# Properties predicted by machine learning for possibly hypothetical materials

[ML-r2SCAN with HSE06 band edges] ScB12/6H-SiC(000-1) interface (remark: this method failed a lab check): p-type SBH = 1.47 eV
[ML-r2SCAN with HSE06 band edges] Nb3Sn/BP(110) interface (remark: this method failed a lab check): p-type SBH = 0.71 eV
[ML-r2SCAN with HSE06 band edges] Pd/Si(001) interface, with segregated Mo (remark: this method failed a lab check): p-type SBH = 0.51 eV
[ML-r2SCAN with HSE06 band edges] AuCu/α-Ga2O3(11-20) interface (remark: this method failed a lab check): p-type SBH = 3.34 eV
[ML-r2SCAN with HSE06 band edges] Nb3Se4 on diamond(001) (remark: this method failed a lab check): p-type SBH = 1.38 eV
[ML-r2SCAN with HSE06 band edges] TaIr/c-BN(001) interface (remark: this method failed a lab check): p-type SBH = 2.54 eV
[ML-r2SCAN with HSE06 band edges] NbPt2/AlAs(001) interface (remark: this method failed a lab check): p-type SBH = 1.07 eV
[ML-r2SCAN with HSE06 band edges] Gd3Si5/F-terminated diamond(001) interface (remark: this method failed a lab check; 4f levels left out): p-type SBH = 4.40 eV
[ML-r2SCAN with HSE06 band edges] HfSn/β-Ga2O3(001) interface (remark: this method failed a lab check): p-type SBH = 4.32 eV
[ML-r2SCAN with HSE06 band edges] Nb3Sn on CdSe(0001) (remark: this method failed a lab check): p-type SBH = 1.74 eV
[ML-r2SCAN with HSE06 band edges] PtSn2/Si(111) interface (remark: this method failed a lab check): p-type SBH = 0.38 eV
[ML-r2SCAN with HSE06 band edges] ScIn3/c-BN(110) interface (remark: this method failed a lab check): p-type SBH = 3.38 eV
[ML-r2SCAN with HSE06 band edges] RhO2/InGaP2(110) interface (remark: this method failed a lab check): p-type SBH = 0.71 eV
[ML-r2SCAN with HSE06 band edges] LaRu2/AlN(10-10) interface (remark: this method failed a lab check): p-type SBH = 2.84 eV
[ML-r2SCAN with HSE06 band edges] MgB2/GaN(000-1) interface (remark: this method failed a lab check): p-type SBH = 2.92 eV
[ML-r2SCAN with HSE06 band edges] MoN/Si(111) interface (remark: this method failed a lab check): p-type SBH = 0.71 eV
[ML-r2SCAN with HSE06 band edges] AuIn2/O-terminated diamond(110) interface (remark: this method failed a lab check): p-type SBH = 1.70 eV
[ML-r2SCAN with HSE06 band edges] NbO/AlN(10-10) interface (remark: this method failed a lab check): p-type SBH = 3.06 eV
[ML-r2SCAN with HSE06 band edges] TaV2/Si(001) interface, with segregated Te (remark: this method failed a lab check): p-type SBH = 0.76 eV
[ML-r2SCAN with HSE06 band edges] MnSb/6H-SiC(0001) interface (remark: this method failed a lab check): p-type SBH = 2.11 eV
[ML-r2SCAN with HSE06 band edges] Hf2Ga on AlN(0001) (remark: this method failed a lab check): p-type SBH = 3.14 eV
[ML-r2SCAN with HSE06 band edges] TaPt3 on AlN(0001) (remark: this method failed a lab check): p-type SBH = 2.65 eV
[ML-r2SCAN with HSE06 band edges] Sc2Pt/GaN(0001) interface (remark: this method failed a lab check): p-type SBH = 2.38 eV
[ML-r2SCAN with HSE06 band edges] PtZn/Ge(001) interface (remark: this method failed a lab check): p-type SBH = 0.05 eV